compound, symmetry, system, functional, surface energy [J/m2]
Al2SnTe, P-4m2, (112) surface, ML-r2SCAN+rVV10, 0.68